Surrogate-model predictions

HfZrO4 [Pc], N on O's site next to interstitial N, an ordered alloy
functional: ML-predicted HSE06
binding energy (positive if they attract) (N_O(-1) + N_i(+2) → N_O–N_i(+1)): 1.61 eV

θ-Al2O3, complex of N in place of one O atom and a F atom at an interstitial site
functional: estimated HSE06
binding energy for N_O(0) + F_i(-1) → N_O–F_i(-1): 0.25 eV

zinc-blende ZnSe [F-43m], Mn interstitial beside substitutional Te on the Se sublattice
functional: surrogate HSE06
remark: shallow levels aren't counted
+3/+2 ionization level above the VBM: 0.01 eV

quartz-type GeO2, O vacancy as a nearest neighbour of Mn at an interstitial site
functional: surrogate HSE06
remark: shallow levels aren't counted
ε(+2/+1) referenced to the valence band edge: 2.85 eV

α-CaF2, nearest-neighbour configuration of a single K interstitial and a single Ti atom replacing Ca
functional: ML-estimated HSE06
remark: shallow levels aren't counted
+2/+1 level below the conduction band minimum: 3.58 eV

SiC [P63mc], Ta hopping via vacancies, 4H, on C's site, paired with a vacancy of C, charge 0
functional: surrogate r2SCAN
activation energy for migration: 5.41 eV

2H-MoS2, nearest-neighbour pair of the C-on-S substitution and F at an interstitial site
functional: estimated HSE06
binding energy associated with C_S(-1) + F_i(-1) → C_S–F_i(-2): -0.03 eV

hexagonal La2O3 [P-3m1], Se on O's site next to interstitial N
functional: surrogate HSE06
association energy for Se_O(+4) + N_i(+3) → Se_O–N_i(+7): -0.78 eV

wurtzite AlN, complex of a Mn_Al substitution and a Li_i interstitial
functional: ML-estimated HSE06
binding energy of the pair in charge state +3: -1.07 eV

baddeleyite-type HfO2, substitutional Mo on the Hf sublattice paired with a vacant Hf site
functional: ML-estimated HSE06
stabilization energy of the pair in Mo_Hf(0) + v_Hf(-4) → Mo_Hf–v_Hf(-4): 0.22 eV

diamond cubic Si [Fd-3m], Bi on Si's site next to Pd on Si's site
functional: surrogate HSE06
binding energy in the neutral charge state: 0.82 eV

GaP [F-43m], vacancy-assisted C on P sites (with V_P) [-2], zinc-blende
functional: ML-predicted r2SCAN
migration barrier: 2.63 eV

rhombohedral LiTaO3, W(i) [+2]
functional: ML-predicted r2SCAN
energy barrier for diffusion (excluding formation): 2.24 eV

β-Ga2O3, complex of an interstitial K atom and Ti at a site normally held by Ga at nearest-neighbour separation
functional: ML-HSE06
binding energy (attraction positive) for Ti_Ga(+1) + K_i(+1) → Ti_Ga–K_i(+2): -0.32 eV

rutile TiO2, Nb on Ti's site next to Zn on Ti's site
functional: ML-estimated HSE06
Fermi-level-dependent binding energy at the host's own trapped hole's level: 0.13 eV

rutile SnO2 [P42/mnm], complex of Ga on the Sn sublattice and a single Ca atom replacing Sn at nearest-neighbour separation
functional: ML-HSE06
complex binding energy, Ca_Sn(0) + Ga_Sn(+1) → Ca_Sn–Ga_Sn(+1): 1.22 eV